# Machine-learning estimates for possibly hypothetical materials

ML-DFT (r2SCAN) run on Al3Fe8Sc (space group No. 156) finished: mean linear thermal expansion at 300 K = 11.7 ppm/K
ML-r2SCAN+rVV10 run on ordered AlSb0.75P0.25 (space group No. 215) finished: mean linear thermal expansion at 300 K = 4.3 ppm/K
ML-DFT (r2SCAN) run on Mg3Ni2B8RhO4 (space group No. 12) finished: mean linear thermal expansion at 300 K = 7.3 ppm/K
ML-r2SCAN, quasi-harmonic to first order run on WHg3Ni3S8 (space group No. 146) finished: mean linear thermal expansion at 300 K by r2SCAN = 9.9 10⁻⁶/K
ML-r2SCAN, quasi-harmonic to first order run on TbB3O6 (space group No. 72) finished: mean linear thermal expansion at 300 K by r2SCAN = 4.1 10⁻⁶/K
ML-r2SCAN, quasi-harmonic to first order run on PbAgCaSr4 (space group No. 63) finished: mean linear thermal expansion at 300 K by r2SCAN = 19.6 10⁻⁶/K
ML-r2SCAN, quasi-harmonic to first order run on NiTe (space group P213) finished: mean linear thermal expansion at 300 K by r2SCAN = 14.9 10⁻⁶/K
ML-r2SCAN, quasi-harmonic to first order run on ZrSn2Fe6 (space group No. 225) finished: mean linear thermal expansion at 300 K by r2SCAN = 13.6 10⁻⁶/K
ML-r2SCAN, quasi-harmonic to first order run on ordered Hf0.5Zr0.5Mn (space group No. 63) finished: mean linear thermal expansion at 300 K by r2SCAN = 10.4 10⁻⁶/K
ML-DFT (r2SCAN) run on CuTmO2 (space group No. 166) finished: mean linear thermal expansion at 300 K = 2.3 ppm/K
ML-r2SCAN, quasi-harmonic to first order run on PtCo7Si16 (space group No. 225) finished: mean linear thermal expansion at 300 K by r2SCAN = 8.3 10⁻⁶/K
ML-r2SCAN, quasi-harmonic to first order run on Ga6NO11 (space group No. 176) finished: mean linear thermal expansion at 300 K by r2SCAN = 7.3 10⁻⁶/K
ML-r2SCAN, quasi-harmonic to first order run on PdNi3Ca2P4 (space group No. 115) finished: mean linear thermal expansion at 300 K by r2SCAN = 14.1 10⁻⁶/K
ML-DFT (r2SCAN) run on TiBa2O4 (space group No. 139) finished: mean linear thermal expansion at 300 K = 12.0 ppm/K
ML-DFT (r2SCAN) run on ScSi (space group No. 63) finished: mean linear thermal expansion at 300 K = 9.4 ppm/K
ML-r2SCAN, quasi-harmonic to first order run on BaRu2C2 (space group Fddd) finished: mean linear thermal expansion at 300 K by r2SCAN = 6.4 10⁻⁶/K